Learned estimates of DFT results for real and hypothetical materials (not first-principles results):

Task: estimate the ML-r2SCAN and r2SCAN+rVV10 result for C$_{26}$H$_{30}$N$_2$NiO$_4$P$_2$S$_4$ (P$\bar{1}$, triclinic).
Answer: static ε$_r$ 4.05

Task: estimate the ML model of a dielectric-dependent hybrid with spin–orbit coupling result for β-AlGaO$_3$/β-AlIn$_{0.5}$Ga$_{0.5}$O$_3$, pseudomorphic on β-Al$_{0.25}$Ga$_{1.75}$O$_3$(010) (remark: this method failed a lab check).
Answer: VBO (first layer − the second layer) 0.02 eV

Task: estimate the ML-r²SCAN result for PbPt/amorphous zirconia (remark: a learned potential made the glass; this method failed a lab check).
Answer: effective metal work function 4.25 eV

Task: estimate the ML-r2SCAN+rVV10 with HSE06 band edges result for YRh$_2$(111) on CuPN$_2$(100) (remark: this method failed a lab check).
Answer: n-type SBH 2.12 eV

Task: estimate the ML-r²SCAN result for Li$_2$LaFe$_2$Ag$_4$F$_{15}$ (Cm, monoclinic).
Answer: predicted band-gap energy 1.55 eV

Q: What does ML-r2SCAN+rVV10 give for non-crystalline Ga$_{0.34}$Ge$_{0.09}$Te$_{0.04}$S$_{0.53}$ (remark: a learned potential made the glass)?
A: The per-atom formation energy is -0.56 eV/atom.

Q: What does ML-r2SCAN+rVV10 give for the magnesium(0001)/potassium antimonide (0001) interface (remark: this method failed a lab check)?
A: The ideal work of separation (W$_{sep}$) is 0.32 J m⁻².

Q: What does ML-r²SCAN give for the Sr$_2$Pd$_2$In(010) surface (Fdd2, orthorhombic)?
A: The specific surface energy is 0.76 J m⁻².

Q: What does ML-r2SCAN+rVV10 give for the MnSe bilayer (remark: this method failed a lab check)?
A: The work of adhesion (W$_{ad}$) is 0.350 J m⁻².

Task: estimate the ML-r2SCAN+rVV10 result for non-crystalline HfSiZrO$_x$N$_y$ (Hf:Si:Zr = 64:19:17, O:N = 77:23) (remark: a learned potential made the glass).
Answer: mass density ρ$_m$ 7.78 g/cm³

Q: What does ML-r2SCAN+D3 give for non-crystalline Ga$_{0.1}$Ge$_{0.29}$Si$_{0.17}$Te$_{0.36}$Se$_{0.08}$ (remark: a learned potential made the glass)?
A: The ΔE$_{form}$ is -0.03 eV/atom.

Q: What does ML-r2SCAN+rVV10 give for the rhombohedral alumina(01$\bar{1}$2)/diiron boride (001) interface (remark: this method failed a lab check)?
A: The ideal work of separation (W$_{sep}$) is 2.23 J m⁻².

Q: What does ML-r2SCAN+rVV10 give for amorphous B42Si38Pd11O9 at 2.638 g/cm³ (remark: a learned potential made the glass)?
A: The per-atom formation energy is -0.12 eV/atom.

Q: What does ML-HSE give for EuIrAgH$_6$ (P$\bar{1}$, triclinic)?
A: The predicted band-gap energy is 1.45 eV.

Task: estimate the ML-r²SCAN result for a stack with a mixed oxide of calcium (50%) and tantalum (50%) between amorphous SiO$_2$ and amorphous HfO$_2$ (remark: a learned potential made the glass; this method failed a lab check; the HfO2 is largely crystalline).
Answer: ΔVt -0.472 V

Q: What does an ML model of the study of a defect (r2SCAN, against HSE06's band edges, with one trapped carrier's self-interaction removed) give for a titanium atom occupying an yttrium lattice site in NdYB$_2$N$_4$ (P$\bar{1}$, triclinic) (remark: further charges may be stable)?
A: The defect formation energy E$_f$ (E$_F$ at midgap, most favorable chemical potentials) is 1.42 eV.

Task: estimate the ML-HSE06 with spin–orbit coupling result for Ge$_{0.875}$Sn$_{0.125}$/zinc selenide, pseudomorphic on Si$_{0.8125}$Ge$_{0.1875}$(110) (remark: this method failed a lab check).
Answer: VBO (first layer − the second layer) 1.85 eV

Q: What does ML-r²SCAN give for rubidium lanthanum tungstate (C2/c, monoclinic) (remark: without LO-TO splitting)?
A: The highest Γ-point phonon frequency is 928 cm^-1.

Q: What does ML-r²SCAN give for the (20-1) surface of Er3Ni2Ga4 (C2/m)?
A: The H$_2$O adsorption energy (r2SCAN) is -0.89 eV.

Task: estimate the ML-r²SCAN result for Cs$_5$Sn$_3$F (I4/mcm, tetragonal).
Answer: incompressibility 11.9 GPa

Q: What does ML-r²SCAN give for K2SrBr4 (P1)?
A: The ε$_{elec}$ from r2SCAN is 2.62.

Task: estimate the ML-r2SCAN+rVV10 result for non-crystalline SiAlYO$_x$N$_y$ (Si:Al:Y = 80:15:5, O:N = 72:28) (remark: a learned potential made the glass).
Answer: per-atom formation energy -2.43 eV/atom

Task: estimate the ML-r2SCAN+rVV10 result for GaAl$_2$P$_3$ (Cc, monoclinic) (remark: without LO-TO splitting).
Answer: highest Γ-point phonon frequency 453 cm^-1

Task: estimate the ML-r²SCAN result for Al$_2$TeS$_4$ (I4/m, tetragonal) (T = 300 K).
Answer: lattice thermal conductivity κ$_{pure}$ of isotopically pure material 7.0 W/mK

Task: estimate the ML-r²SCAN result for Sc$_3$Ni$_4$In$_4$ (Immm, orthorhombic).
Answer: bulk resistivity at room temperature 34.9 μΩ·cm

Task: estimate the ML-r²SCAN result for non-crystalline Ta$_{0.74}$Al$_{0.26}$O$_{2.24}$ (remark: a learned potential made the glass).
Answer: low-frequency dielectric constant 14.6

Q: What does ML-r2SCAN+U, with HSE06's ε∞ give for Sr$_2$CaV$_6$O$_{15}$ (P$\bar{1}$, triclinic)?
A: The static ε$_r$ is 11.6.

Task: estimate the ML-r²SCAN result for AcCuSe$_2$ (P2/m, monoclinic).
Answer: hole effective mass 0.90 m0

Task: estimate the ML-r2SCAN and HSE06 result for Cu$_3$As$_2$P$_4$O$_{16}$ (P$\bar{1}$, triclinic).
Answer: static ε$_r$ 7.9

Task: estimate the ML-DD-RSH-CAM result for a magnesium atom occupying an yttrium lattice site in TlYTe$_2$ (R$\bar{3}$m, rhombohedral) (remark: further charges may be stable).
Answer: (0/-) charge transition level above the VBM 0.00 eV

Q: What does ML-r²SCAN give for Li3BiCd2O6 (C2/m)?
A: The conduction-band effective mass is 0.41 m0.

Q: What does ML-r²SCAN give for Bi$_3$SbS$_6$ (Pmc2$_1$, orthorhombic)?
A: The ε$_{elec}$ from r2SCAN is 11.5.